Machine-learning estimates, not calculations

When Fe_Al–V_Al pair, q = -4 in θ-Al2O3 is calculated with ML-estimated r2SCAN, the migration barrier is 2.47 eV.

When I occupying one O site and a single C atom replacing N side by side in sinoite (Si2N2O) is calculated with ML-estimated HSE06, the binding energy with pair and constituents neutral is 3.61 eV.

We ran ML-HSE06 on the interstitial Hf atom in the +2 charge state in GaP (zinc-blende) and found that its activation energy for migration is 1.77 eV.

We ran ML-predicted HSE06 on a vacancy of N next to interstitial Cu in h-BN (space group P63/mmc) (remark: shallow levels aren't counted) and found that its (-1/-2) level measured from the valence band maximum is 5.25 eV.

When Sc on C's site next to a vacancy of Si in 3C-SiC is calculated with ML-HSE06, the binding energy for all-neutral constituents is 4.67 eV.

We ran estimated r2SCAN on the +3 state of Ta interstitial in ZnSe (space group F-43m) (zinc-blende) and found that its migration barrier is 1.33 eV.

When Ta occupying one Ga site adjacent to Zn at a site normally held by Ga in α-GaN is calculated with ML-predicted HSE06, the binding energy for Ta_Ga(+2) + Zn_Ga(-1) → Ta_Ga–Zn_Ga(+1) is 1.08 eV.

We ran ML-HSE06 on a complex of Al substituting for Ga and N at an O site in β-Ga2O3 (space group C2/m) and found that its fixed-charge binding energy (q = +2) is -0.32 eV.

We ran surrogate HSE06 on the Y_Hf-K_i pair in monoclinic HfO2 (remark: shallow levels aren't counted) and found that its ε(+1/0) − E_V is 0.3 eV.

We ran ML-predicted HSE06 on Ge substituting for Si with Ca on the Si sublattice as its nearest neighbour in α-quartz SiO2 (space group P3221) (remark: shallow levels aren't counted) and found that its +2/+1 charge-state transition energy above the VBM is 0.12 eV.

We ran ML-r2SCAN on C atom at an interstitial site in the -2 charge state in rock-salt MgO and found that its migration barrier is 2.1 eV.

When one S atom in place of a host F atom and Ba at a site normally held by Ca on neighbouring sites in α-CaF2 is calculated with ML-HSE06, the charge-conserving binding energy for Ba_Ca(0) + S_F(0) → Ba_Ca–S_F(0) is 0.45 eV.

When the +4 state of diffusing Hf interstitials in rhombohedral LaAlO3 is calculated with estimated r2SCAN, the activation energy for migration is 2.74 eV.

We ran estimated r2SCAN on Y substituting Ti and migrating via a Ti vacancy [-5] in TiO2 (space group I41/amd) (anatase) and found that its hopping barrier for long-range diffusion is 2.22 eV.

When interstitial Cl next to interstitial vanadium (V, which isn't a vacancy) in diamond cubic Si (space group Fd-3m) is calculated with ML-HSE06 (remark: shallow levels aren't counted), the (+/0) charge transition level above the VBM is 0.73 eV.

We ran surrogate HSE06 on Ca on Zr's site next to Cd on Zr's site in zircon, ZrSiO4 (remark: shallow levels aren't counted) and found that its transition level above valence band (-3/-4) is 2.1 eV.

When interstitial Mo [+3] in HfSiO4 (zircon-type) is calculated with ML-predicted HSE06, the hopping barrier for long-range diffusion is 1.13 eV.

When a nearest-neighbor pair of substitutional scandium on the yttrium sublattice and germanium substituting for yttrium in cubic Y2O3 is calculated with ML-HSE06 (remark: shallow levels aren't counted), the -1/-2 ionization level above the VBM is 5.14 eV.

We ran ML-predicted HSE06 on the C_i-Cr_i pair in zinc-blende GaAs (remark: shallow levels aren't counted) and found that its +1/0 thermodynamic level (from VBM) is 0.7 eV.

When P on interstitial sites, q = +5 in AlN (wurtzite) is calculated with estimated r2SCAN, the migration barrier is 3.13 eV.

We ran estimated HSE06 on F on O's site next to interstitial Cu in Hf0.5Zr0.5O2 in hafnia's polar orthorhombic form, with Hf and Zr in alternate (001) planes (remark: shallow levels aren't counted) and found that its transition level above valence band (+3/+2) is 2.11 eV.

When In on C's site next to P on C's site in diamond (C) is calculated with ML-estimated HSE06, the E_B (neutral) is 2.9 eV.

When the In_N-V_N pair in ZrN (space group Fm-3m) (rock-salt) is calculated with estimated r2SCAN, the rate-limiting migration barrier is 4.11 eV.

We ran ML-predicted HSE06 on the C_In-Ti_In complex in bixbyite In2O3 and found that its binding energy for all-neutral constituents is 0.24 eV.

When a Ga_O substitution paired with Nb at a Sc site in cubic Sc2O3 (space group Ia-3) is calculated with ML-predicted HSE06 (remark: shallow levels aren't counted), the transition level below conduction band (-1/-2) is 0.8 eV.

We ran surrogate HSE06 on an extra Cr atom between lattice sites paired with the P-on-Zr substitution at nearest-neighbour distance in monoclinic ZrO2 (space group P21/c) (remark: shallow levels aren't counted) and found that its transition level above valence band (+4/+3) is 1.66 eV.

We ran ML-predicted HSE06 on substitutional beryllium on the lanthanum sublattice next to a Zr_La substitution in hexagonal La2O3 (space group P-3m1) (remark: shallow levels aren't counted) and found that its +3/+2 thermodynamic level below the CBM is 5 eV.

When a vacancy of Zn next to interstitial Co in wurtzite ZnO is calculated with ML-HSE06, the binding energy (Fermi level at the conduction band's bottom) is 2.54 eV.

We ran ML-predicted HSE06 on the Sb-on-Si substitution and Al at a site normally held by Si on neighbouring sites in beta-Si3N4 (space group P63/m) and found that its binding energy when E_F lies at the valence band's top is 0.09 eV.

When an extra F atom between lattice sites paired with one Al atom in place of a host Si atom at nearest-neighbour distance in zinc-blende SiGe (an ordered alloy) is calculated with estimated HSE06, the binding energy in the neutral charge state is 1.36 eV.

When C at a site normally held by Cu as a nearest neighbour of the Be-on-Cu substitution in cuprite Cu2O is calculated with ML-HSE06 (remark: shallow levels aren't counted), the thermodynamic charge transition level (+1/0) from the valence band is 0.99 eV.

We ran ML-predicted HSE06 on a nearest-neighbor pair of zinc at a germanium site and a zinc atom occupying a germanium site in Ge-I and found that its binding energy in the neutral charge state is -0.11 eV.